Machine-learning estimates, not calculations

With ML-HSE06, we obtain for a single Ti atom replacing Al paired with Sb at a site normally held by Al at nearest-neighbour distance in wurtzite AlN an equilibrium binding energy at mid-gap of -0.62 eV.

Calculations on the nearest-neighbour configuration of P substituting for N and the Se-on-N substitution in wurtzite GaN [P63mc] with estimated HSE06 yield a complex binding energy for total charge +2 of -0.15 eV.

With ML-HSE06, we obtain for La on In's site next to a vacancy of Ga in InGaZnO4 [P2/m] (an ordered alloy) a E_B (neutral) of 0.5 eV.

With surrogate HSE06, we obtain for the Na_Al-Si_Al complex in α-Al2O3 a binding energy associated with Na_Al(+1) + Si_Al(+1) → Na_Al–Si_Al(+2) of 0.16 eV.

With estimated HSE06, we obtain for a Mo_C substitution beside aluminum at a silicon site in 4H-SiC a binding energy when E_F lies at the conduction band's bottom of 0.29 eV.

Calculations on a nearest-neighbor pair of a Cl_i interstitial and aluminum substituting for gallium in monoclinic Ga2O3 with ML-HSE06 yield a complex binding energy, Al_Ga(0) + Cl_i(-1) → Al_Ga–Cl_i(-1) of 0.24 eV.

Calculations on Be at a site normally held by Si in the first coordination shell of one Sc atom in place of a host Si atom in alpha-quartz SiO2 [P3221] with estimated HSE06 yield a binding energy with pair and constituents neutral of 2.13 eV.

With ML-HSE06, we obtain for As on Hf's site next to a vacancy of Hf in monoclinic HfO2 a complex binding energy for total charge -7 of -1.52 eV.

Calculations on the first-neighbour pair formed by substitutional P on the C site and substitutional Lu on the C site in cubic diamond (C) with ML-predicted HSE06 yield a binding energy when E_F lies at mid-gap of 0.2 eV.

With estimated HSE06, we obtain for Li on Ti's site next to Ta on Ti's site in anatase TiO2 [I41/amd] a binding energy for all-neutral constituents of 2.57 eV.

With ML-estimated HSE06, we obtain for the K_Mo-N_S pair in bulk 2H-MoS2 a binding energy (positive if they attract) (K_Mo(0) + N_S(-1) → K_Mo–N_S(-1)) of 1.01 eV.

Calculations on beryllium on the gallium site beside barium substituting for indium in CuAu-type InGaAs2 (an ordered alloy) with ML-predicted HSE06 yield a binding energy of the complex formed via Ba_In(-1) + Be_Ga(-1) → Ba_In–Be_Ga(-2) of -0.08 eV.